According to ML-r2SCAN+rVV10, Ag (100) (Fm-3m) on a NbP (001) (I4<sub>1</sub>md) substrate (remark: this method failed a lab check) has a work of separation of 2.9 J/m^2.

At the ML-r2SCAN+rVV10 level, Co<sub>2</sub>Si (001) (Pnma) on a Si<sub>3</sub>N<sub>4</sub> (10-10) (P31c) substrate (remark: this method failed a lab check) shows a work of separation of 2.7 J/m^2.